Formula, Symmetry, System, Functional, Remark, Result
HfTa9In2, P4/mmm, (001) surface, an ML model of the study of adsorption in HSE06+D4 (starting from r2SCAN's structures), -, adsorption energy of H by HSE06+D4 -1.13 eV
CaGe2Mn2(013) surface, Pmma, -, ML-DFT-r2SCAN, -, work function 3.77 eV
BaCd2Zn2Se4S, P21/c, -, ML-r2SCAN+rVV10, -, shear modulus 20.7 GPa
Nb2Se9, P-1, Br substituting for Se, ML-r2SCAN+rVV10 with HSE06 band edges, further charges may be stable, transition level above valence band (0/-1) 0.56 eV
strontium dioxide (SrO2), P6_222, -, ML-DFT-r2SCAN, -, mean linear thermal expansion at 300 K 14.6 ppm/K
amorphous Lu0.8Zr0.2O1.37N0.15/InAs interface, -, -, ML-r2SCAN with hybrid band edges, a learned potential made the glass; this method failed a lab check, electron barrier 3.07 eV
Ga2CrO6, Aea2, "(100) surface, from the bulk band edges", ML-DFT-r2SCAN, -, ionization energy 8.12 eV
"melt-quenched amorphous Hf–Al–Si–Zr–O (18.3 at.% Hf, 7.6 at.% Al, 6.6 at.% Si, 2.1 at.% Zr and 65.4 at.% O)", -, -, ML-r2SCAN+rVV10, a learned potential made the glass, density 6.69 g/cm³
spinel ZnCr2O4 (111)/cubic Si (111) interface, -, -, ML-r2SCAN+rVV10 with HSE06 band edges, -, valence offset (film less substrate) -1.98 eV
Mg5O14V5, C2, -, ML-r2SCAN+U, -, mean electron effective mass 10.5 m_e
Se5Sr3Zr, Cmcm, -, ML-DFT-r2SCAN, -, formation energy -2.03 eV/atom
HfIr3(211) surface, Pm-3m, -, ML-DFT-r2SCAN, -, work function 4.53 eV
Pnnm NiSb2(101) on P63/mmc WSe2(0001), -, -, ML-r2SCAN+rVV10, this method failed a lab check, work of separation 0.35 J/m²
Ba4Bi2S5Te2(301) surface, P4/mbm, -, ML-r2SCAN+rVV10, -, ionization energy 4.25 eV
cubic praseodymium dihydride, -, -, "ML-r2SCAN, quasi-harmonic to first order", -, mean linear thermal expansion at 300 K by r2SCAN 11.7 10⁻⁶/K
Al4Cu2In19La5Pd4Sr2, P4/nmm, -, ML-DFT-r2SCAN, -, bulk modulus 67 GPa
amorphous AlO1.09N0.27/InAs interface, -, -, ML-r2SCAN with hybrid band edges, a learned potential made the glass; this method failed a lab check, electron barrier 3.22 eV
TaC/diamond (110) metal-semiconductor junction, -, -, ML-r2SCAN with HSE06 band edges, this method failed a lab check, electron barrier 4.33 eV
GaIn(111) surface, Pm-3m, -, ML-DFT-r2SCAN, -, work function 4.03 eV
1L MoTe2 in contact with In (101), -, -, ML-r2SCAN+rVV10 with HSE06 band edges, this method failed a lab check, electron barrier 0.36 eV
VSi2/3C-SiC (001) metal-semiconductor junction, -, -, ML-r2SCAN with HSE06 band edges, this method failed a lab check, electron barrier 0.40 eV
Bi12GeO20, I23, vanadium substituting for Ge, ML-r2SCAN with HSE06 band edges, further charges may be stable, transition level above valence band (+1/0) 3.15 eV
Cu3Tc/amorphous HfO2, -, -, ML-DFT-r2SCAN, a learned potential made the glass; this method failed a lab check, effective work function 4.02 eV
ScH2/Si (110) metal-semiconductor junction, -, -, ML-r2SCAN with HSE06 band edges, this method failed a lab check, electron barrier 0.31 eV